Estimated by a model fitted to DFT

monoclinic ZrO2, one Ba atom in place of a host Zr atom directly beside Cu occupying one Zr site; ML-HSE06; complex binding energy with E_F at the conduction band's bottom: -0.42 eV
cuprite Cu2O, nearest-neighbor pair of interstitial Mn and substitutional N on the O sublattice; estimated HSE06; binding energy (positive if they attract) (N_O(-1) + Mn_i(+1) → N_O–Mn_i(0)): 1.14 eV
zinc-blende GaSb [F-43m], N_Sb-S_Sb pair; surrogate HSE06; binding energy of the complex formed via N_Sb(0) + S_Sb(+1) → N_Sb–S_Sb(+1): 0.08 eV
zinc-blende SiGe, interstitial Cr next to interstitial H, an ordered alloy; ML-predicted HSE06; fixed-charge binding energy (q = 0): 1.11 eV
fluorite CaF2, Na in place of one Ca atom next to substitutional S on the F sublattice; ML-HSE06; binding energy for Na_Ca(0) + S_F(+3) → Na_Ca–S_F(+3): 2.5 eV
silicon, interstitial Cr next to interstitial Na; estimated HSE06; binding energy (positive if they attract) (Fermi level at mid-gap): -0.18 eV
theta-Al2O3, K_Al-F_i complex; ML-estimated HSE06; binding energy (positive if they attract) (K_Al(0) + F_i(-1) → K_Al–F_i(-1)): 1.78 eV
zinc-blende GaP, Be on the Ga sublattice with the P monovacancy as its nearest neighbour; estimated HSE06; binding energy associated with Be_Ga(-1) + v_P(+1) → Be_Ga–v_P(0): 0.83 eV
Hf0.5Zr0.5O2 in hafnia's polar orthorhombic form, with Hf and Zr in alternate (001) planes, complex of a Be interstitial and interstitial O; estimated HSE06; energy lowering upon pairing, Be_i(-2) + O_i(-2) → Be_i–O_i(-4): 0.17 eV
m-HfO2, Ba on Hf's site next to interstitial Be; ML-predicted HSE06 (remark: shallow levels aren't counted); 0/-2 thermodynamic level below the CBM: 0.9 eV
zinc-blende InP, S_P-Zr_In complex; surrogate HSE06 (remark: shallow levels aren't counted); +2/0 transition level relative to the CBM (downward): 0.07 eV
B4 ZnO, N_O substitutional defect as a nearest neighbour of Ca occupying one Zn site; surrogate HSE06 (remark: shallow levels aren't counted); ε(+4/+3) above the valence band maximum: 0.01 eV
rutile GeO2, Mg_Ge substitutional defect immediately neighbouring the O_i defect; ML-predicted HSE06; energy released by the reaction Mg_Ge(+1) + O_i(+1) → Mg_Ge–O_i(+2): 1.68 eV
SiO2, +2 state of interstitial Te, α-quartz; ML-predicted HSE06; hopping barrier for long-range diffusion: 0.58 eV
tungstenite (WS2) [P63/mmc], Lu on the W site paired with Mg on the W site; ML-predicted HSE06; binding energy with pair and constituents neutral: 0.88 eV
tetragonal SrTiO3 [I4/mcm], Ga on O's site next to interstitial Ti; estimated HSE06; binding energy (positive if they attract) (Ga_O(+3) + Ti_i(+4) → Ga_O–Ti_i(+7)): -0.3 eV